Surrogate-model predictions for possibly hypothetical materials:

YAu contact on GaAs(001) / ML-r2SCAN with HSE06 band edges (remark: this method failed a lab check) / electron injection barrier 0.24 eV
Ti2Ga on diamond(111) / ML-r2SCAN with HSE06 band edges (remark: this method failed a lab check) / electron injection barrier 3.90 eV
WIr3 on ZnO(10-10) / ML-r2SCAN with HSE06 band edges (remark: this method failed a lab check) / electron injection barrier 0.06 eV
VNi2 contact on GaAs(001) / ML-r2SCAN with HSE06 band edges (remark: this method failed a lab check) / electron injection barrier 0.67 eV
RuO2 on AlN(0001) / ML-r2SCAN with HSE06 band edges (remark: this method failed a lab check) / electron injection barrier 3.88 eV
V5Si3 on 4H-SiC(0001) / ML-r2SCAN with HSE06 band edges (remark: this method failed a lab check) / electron injection barrier 1.25 eV
WSi2 contact on O-terminated diamond(110) / ML-r2SCAN with HSE06 band edges (remark: this method failed a lab check) / electron injection barrier 3.25 eV
CuAl contact on AlN(10-10) / ML-r2SCAN with HSE06 band edges (remark: this method failed a lab check) / electron injection barrier 2.65 eV
Nb4N5 contact on Si(110), with Al segregated at the interface / ML-r2SCAN with HSE06 band edges (remark: this method failed a lab check) / electron injection barrier 0.51 eV
ZrPd3 contact on 6H-SiC(0001) / ML-r2SCAN with HSE06 band edges (remark: this method failed a lab check) / electron injection barrier 1.35 eV
ErAs contact on CdS(0001) / ML-r2SCAN with HSE06 band edges (remark: this method failed a lab check; 4f levels left out) / electron injection barrier -0.07 eV
TaCr2 on GaN(10-10) / ML-r2SCAN with HSE06 band edges (remark: this method failed a lab check) / electron injection barrier 0.71 eV
MoNi3 on Si(111) / ML-r2SCAN with HSE06 band edges (remark: this method failed a lab check) / electron injection barrier 0.55 eV
YIn on InGaAs2(110) / ML-r2SCAN with HSE06 band edges (remark: this method failed a lab check) / electron injection barrier -0.23 eV
MoNi4 contact on AlGaAs2(001) / ML-r2SCAN with HSE06 band edges (remark: this method failed a lab check) / electron injection barrier 1.00 eV
LaPd3 on GaAs(001) / ML-r2SCAN with HSE06 band edges (remark: this method failed a lab check) / electron injection barrier 0.56 eV
PdCoO2 contact on 6H-SiC(0001) / ML-r2SCAN with HSE06 band edges (remark: this method failed a lab check) / electron injection barrier 1.47 eV
HfSi2 contact on AlGaN2(000-1) / ML-r2SCAN with HSE06 band edges (remark: this method failed a lab check) / electron injection barrier 1.89 eV
Re3B contact on In2AsP(110) / ML-r2SCAN with HSE06 band edges (remark: this method failed a lab check) / electron injection barrier -0.20 eV
ScPd contact on 3C-SiC(001) / ML-r2SCAN with HSE06 band edges (remark: this method failed a lab check) / electron injection barrier 0.44 eV
RhGa contact on CdZnTe2(110) / ML-r2SCAN with HSE06 band edges (remark: this method failed a lab check) / electron injection barrier 0.61 eV
YZn contact on GaSb(001) / ML-r2SCAN with HSE06 band edges (remark: this method failed a lab check) / electron injection barrier 0.12 eV
PtSi on GaN(10-10) / ML-r2SCAN with HSE06 band edges (remark: this method failed a lab check) / electron injection barrier 0.78 eV
NbB contact on diamond(001) / ML-r2SCAN with HSE06 band edges (remark: this method failed a lab check) / electron injection barrier 4.20 eV
LaSn3 contact on BP(110) / ML-r2SCAN with HSE06 band edges (remark: this method failed a lab check) / electron injection barrier 1.44 eV
TiB on ZnO(0001) / ML-r2SCAN with HSE06 band edges (remark: this method failed a lab check) / electron injection barrier -0.65 eV
HfSi2 contact on SiGe(110) / ML-r2SCAN with HSE06 band edges (remark: this method failed a lab check) / electron injection barrier 0.67 eV
Zr3Au contact on ZnTe(001) / ML-r2SCAN with HSE06 band edges (remark: this method failed a lab check) / electron injection barrier 1.09 eV
YIr contact on diamond(111) / ML-r2SCAN with HSE06 band edges (remark: this method failed a lab check) / electron injection barrier 4.18 eV
ScSe contact on Ge(110) / ML-r2SCAN with HSE06 band edges (remark: this method failed a lab check) / electron injection barrier 0.70 eV
PdBi2 contact on 3C-SiC(001) / ML-r2SCAN with HSE06 band edges (remark: this method failed a lab check) / electron injection barrier 0.65 eV
Au3Zn contact on β-Ga2O3(001) / ML-r2SCAN with HSE06 band edges (remark: this method failed a lab check) / electron injection barrier 1.02 eV